ScGaO2 in R3m by ML-DFT-r2SCAN => shear modulus 45.0 GPa
TbNi5Ge3 in Pnma by ML-DFT-r2SCAN => bare plasma frequency ωpl 2.63 eV
Mg3Rh3Sb in R-3m by ML-DFT-HSE06 => estimated energy gap 0.00 eV
C12H17PS3 in P21 by ML-HSEsol (remark: without LO-TO splitting) => highest Γ-point phonon frequency 3187 1/cm
SrNiPd3Se8 in R-3m by ML-r2SCAN+U => shear modulus 17.8 GPa
Cu3ZnF8 in P63 by ML-r2SCAN+U => estimated energy gap 2.89 eV
Pd(Bi) alloy at 850 K by ML-DFT-r2SCAN => ΔG_seg (bulk → GB) -0.38 eV
ordered Li2Zr0.5Ti0.5N2 (10-11) surface in P-3m1 by ML-DFT-r2SCAN => ionisation energy 3.20 eV
amorphous Si–O–H (59 at.% Si, 25 at.% O and 16 at.% H, density 2.447 g/cm³) by ML-r2SCAN+rVV10 (remark: a learned potential made the glass) => formation energy per atom (E_form) -0.70 eV per atom
Ti3WN6 in P-3, neutral missing N atom (V_N), N-rich growth conditions by ML-DFT-r2SCAN => E_form 0.92 eV
C2H6MnO6Se in Fddd by ML-r2SCAN+U+rVV10 => conduction-band effective mass 3.9 m0
Sr4SbAsO in I4mm, Sb-site Sn (Sn_Sb) by ML-DFT-HSE06 (remark: further charges may be stable) => (+/0) charge transition level above the VBM 0.18 eV